Neural-network predictions for materials that may not exist.

monolayer BiOCl on Ir(100) was studied in ML-r2SCAN+rVV10, where its rigid work of separation equals 0.7 J/m2.
Within ML-r2SCAN with HSE06's shift, amorphous SiO₀.₈₅₈N₀.₇₆₁ (remark: a learned potential made the glass; this method failed a lab check) is found to have a predicted E_Tauc of 5.1 eV.
Within ML-r2SCAN+rVV10, a magnesium cyanamide (01-12) (R-3m)/barium nickelate (10-10) (P6₃/mmc) stack (remark: this method failed a lab check) is found to have a work of separation (WoS) of 0.6 J/m2.
NaGa₂F₆ (Cccm, no. 66) was studied in ML-HSE06 hybrid DFT, where its predicted band-gap energy equals 0.0 eV.
Within ML-r2SCAN+rVV10, Sr₂Y₂O₅ (P-3m1, no. 164) (at 300 K) is found to have an isotope-pure lattice thermal conductivity (LTC) of 6 W/mK.
A (1 1 0)-oriented surface of La₂Co (Fm-3m, no. 225) was studied in ML-r2SCAN meta-GGA, where its workfunction equals 2.6 eV.
P42/nmc HgI2(001) on F-43m ZnS(110) was studied in ML-r2SCAN+rVV10 with HSE06 band edges, where its VBM of HgI₂ relative to ZnS equals 0.3 eV.
Within ML-r2SCAN+rVV10 with HSE06 band edges, an indium dopant on a tin site (In_Sn) in Zr₃Sn₂Se₈ (C2/m, no. 12) (remark: further charges may be stable) is found to have a (+1/0) thermodynamic transition level above the valence band edge of 0.4 eV.
Cr₅Fe₂NiB₆ (P-4m2, no. 115) was studied in ML-r2SCAN meta-GGA, where its formation energy per atom equals -0.4 eV/atom.
LiAl₂AgSe₂S₂ (C2/c, no. 15) was studied in ML-r2SCAN meta-GGA, where its isotropic average of the lattice thermal conductivity tensor at 300 K without isotopic disorder (phonon Boltzmann equation, r2SCAN meta-GGA) equals 1.3 W/mK.
NaCo₇F₁₆ (I422, no. 97) was studied in ML-HSE06 hybrid DFT, where its predicted band-gap energy equals 2.9 eV.
The (11-2) surface of BeSiSbP (Cc) (from the bulk band edges) was studied in ML-r2SCAN+rVV10, where its E_vac − E_VBM equals 5.1 eV.
Within ML-r2SCAN meta-GGA, amorphous 42.7Al₂O₃·47.3BaO·9.9Y₂O₃ (remark: a learned potential made the glass) is found to have an ε(0) of 12.
Within ML-r2SCAN+rVV10, an aluminum(111) coating on litharge-type lead(II) oxide (001) (remark: this method failed a lab check) is found to have an interfacial cleavage energy of 0.4 J/m2.
Within an ML model of the study of a defect (r2SCAN, against HSE06's band edges, with one trapped carrier's self-interaction removed), interstitial ruthenium (Ruᵢ) in RbNGeO₄ (R3, no. 146) (remark: further charges may be stable) is found to have an energy of formation of the defect with the Fermi energy at the gap centre, in the growth limit that favours it of 4.4 eV.
Within ML-r2SCAN meta-GGA, a (1 0 2)-oriented surface of Fe₂₉Sn₇Pt (Fmmm, no. 69) is found to have a workfunction of 4.3 eV.